Crystal, Symmetry, System, Method, Remark, Result
CoP3Rb4Se8, #72, -, ML-r2SCAN + spin-orbit coupling, -, spin-splitting energy ΔE (CB) 0 meV
Ge9S16Se8Zr3, #115, -, ML-r2SCAN+rVV10, -, Poisson's ratio 0.26
ordered Hg0.25Cd0.75Te, #121, "indium-on-cadmium substitution (In_Cd), in the growth limit that most favours this defect", ML-r2SCAN+rVV10 with HSE06 band edges, further charges may be stable, formation energy at the VBM for charge state +1 -0.6 eV
Pr-Ir-Ag compound PrIr3Ag2, #191, -, ML-DFT (r2SCAN), -, −ε′/ε″ (633 nm) 0.3